Predictions of a model fitted to DFT for known or invented materials.

| crystal | space group | functional | surface energy per unit area [J m⁻²] |
|---|---|---|---|
| Ca₁₀Ge₃Ag₃(101̄1) surface | P6̄2m, no. 189 | ML-r²SCAN+rVV10 | 0.79 |
| CaReN₂(101̄1) surface | P6̄m2, no. 187 | ML-r2SCAN | 1.28 |
| Th₂TeSe(0001) surface | R3̄m, no. 166 | ML-r2SCAN | 0.94 |
| C₁₀H₁₄CoN₈O₂(201) surface | C2/m, no. 12 | ML-r²SCAN+rVV10 | 0.17 |